According to ML-HSE06 hybrid DFT, RbSeS4 (P-1) has a predicted band gap of 2.29 eV.

According to ML-r²SCAN+rVV10, Ga3Sm3B4S15 (R3c) has a B_0 of 54 GPa.

According to ML-r2SCAN meta-GGA, MgCaTeO (P4/nmm) has a conduction-band effective mass of 0.45 m₀.

According to ML-r²SCAN+rVV10, C15H17NO2Ga (P-1) has a hole effective mass m_h* of 9.5 m₀.

At the ML model of a dielectric-dependent hybrid + SOC level, KTaO3/CaZrxGe1−xO3 (x = 0.5), (001) orientation, at the in-plane lattice constant of KSbO3 (remark: this method failed a lab check) shows a band offset VBM(KTaO3) − VBM(CaZr0.5Ge0.5O3) of 0.25 eV.

At the ML-r2SCAN meta-GGA level, the PtCoO2/InP(110) interface shows a specific interface energy γ_i of -1.67 J/m2.

According to ML-r²SCAN+rVV10, SrY2F8 (strontium yttrium fluoride) (C2/m) has a shear modulus of 40.0 GPa.

According to an ML model of a learned potential, a-Al22.5Y12.7Sc5.7O55N4.1 has a specific mass of 3.86 g/cm^3.

According to ML-r²SCAN+rVV10, monoclinic HfTe3(001) grown on cubic GaN(110) (remark: this method failed a lab check) has a work of separation per unit area of 0.48 J/m2.

According to ML-HSE06 hybrid DFT, aluminum on a lattice site (Al_Ge) in Ge (P63/mmc) (remark: further charges may be stable) has an acceptor ionization energy (0/-) of 0.03 eV.

At the ML-r²SCAN+rVV10 with HSE06 band edges level, a Sn(100)/X1 oxyorthosilicate-structured La2SiO5(100) stack shows a Φ_Bn of 2.58 eV.

According to ML-r²SCAN+rVV10, the (110) surface of C8Na10BaN2O7 (C2/c) (from the bulk band edges) has an ionisation energy of 4.20 eV.

According to ML-r²SCAN+rVV10, the (0001) surface of PdTeS (P3m1) has a vacuum work function of 5.09 eV.

According to ML-r²SCAN with hybrid band edges, the amorphous Be2Pr2O5/Si insulator-semiconductor interface (remark: a learned potential made the glass; this method failed a lab check; 4f levels left out) has a conduction-band offset ΔE_c (Be2Pr2O5 minus Si) of 2.10 eV.

According to ML-r²SCAN+U, KNaUBr6 (potassium sodium uranium bromide) (P-31c) has a predicted band gap of 1.76 eV.

At the ML-r2SCAN meta-GGA level, a stack with a mixed oxide of indium (50%) and phosphorus (50%) between amorphous SiO2 and amorphous HfO2 (remark: a learned potential made the glass; this method failed a lab check; the HfO2 is largely crystalline) shows a threshold voltage shift of -0.257 V.

At the ML-r2SCAN meta-GGA level, a-Si20.6Y16.2O58.8N4.4 (remark: a learned potential made the glass) shows a per-atom formation energy of -3.17 eV/atom.

At the ML-DD-RSH-CAM level, an iron-on-indium substitution (Fe_In) in wolframite NbInO4 (remark: further charges may be stable) shows a (+/0) charge transition level above the VBM of 1.33 eV.

According to ML-r²SCAN+rVV10, a Re(0001)/scheelite-structured CaMoO4(112) stack (remark: this method failed a lab check) has an interface separation energy of 1.11 J/m2.

At the ML-r²SCAN+rVV10 with HSE06 band edges level, the D03 Fe3Al(111)/orthorhombic TiP2S6(100) interface (remark: this method failed a lab check) shows a Φ_Bn of 0.69 eV.

At the ML-r²SCAN+rVV10 level, amorphous As28Nb66Se6 (remark: a learned potential made the glass) shows a gravimetric density of 7.59 g/cm^3.

According to ML-r²SCAN+rVV10, LiIn5Se8 (lithium indium selenide) (Pmma) has a conduction-band effective mass of 0.142 m₀.

According to ML-r²SCAN+rVV10, cubic Ar(100) grown on hexagonal WS2(0001) (remark: this method failed a lab check) has a work of separation per unit area of 0.14 J/m2.

At the ML-r2SCAN meta-GGA level, the (0001) surface of Y3VAl12C12 (yttrium vanadium aluminum carbide) (P-3m1) shows a vacuum work function of 2.81 eV.